Within ML-r²SCAN, tetragonal La$_2$O$_4$PdV$_3$ in No. 115 is found to have a longitudinal wave velocity of 5.69 km/s.
Within ML-r²SCAN+rVV10, tetragonal Li$_2$BaBi$_2$ in No. 139 is found to have a longitudinal wave velocity of 2.97 km/s.
tetragonal MgIr$_4$Al$_3$ in No. 123 was studied in ML-r²SCAN, where its longitudinal wave velocity equals 5.60 km/s.
Within ML-r²SCAN+U, monoclinic AgVO(AsO$_4$) in No. 15 is found to have a longitudinal wave velocity of 5.81 km/s.
tetragonal LaPtCuGe$_2$ in No. 119 was studied in ML-r²SCAN, where its longitudinal wave velocity equals 4.34 km/s.
tetragonal Mg$_5$RhZn$_4$ in No. 123 was studied in ML-r²SCAN, where its longitudinal wave velocity equals 4.76 km/s.
Within ML-r²SCAN+U, rhombohedral MnTe(BO$_3$)$_2$ in No. 148 is found to have a longitudinal wave velocity of 6.50 km/s.
Within ML-r²SCAN, tetragonal Ti$_2$Sr$_9$Ga in No. 123 is found to have a longitudinal wave velocity of 3.21 km/s.
Within ML-r²SCAN, hexagonal Pr$_8$Y$_{12}$Ni$_5$Pd$_{15}$ in No. 189 is found to have a longitudinal wave velocity of 3.86 km/s.
Within ML-r²SCAN, La2Cu3InGa4 in P-4m2 is found to have a longitudinal wave velocity of 4.52 km/s.
monoclinic La$_6$TeSe$_2$S$_3$ in No. 12 was studied in ML-r²SCAN+rVV10, where its longitudinal wave velocity equals 4.58 km/s.
Within ML-r²SCAN, orthorhombic Ba$_{19}$La$_{24}$P$_4$Ir$_{12}$Pd$_2$ in No. 47 is found to have a longitudinal wave velocity of 2.70 km/s.
NbVCo in Imma was studied in ML-r²SCAN, where its longitudinal wave velocity equals 6.34 km/s.
HfZrSe in P3m1 was studied in ML-r²SCAN, where its longitudinal wave velocity equals 4.62 km/s.
orthorhombic Zr$_2$Sc$_2$B$_8$Mo in No. 59 was studied in ML-r²SCAN, where its longitudinal wave velocity equals 9.39 km/s.
Within ML-r²SCAN, BaLa2Mg2Nb5N10 in Cmcm is found to have a longitudinal wave velocity of 7.01 km/s.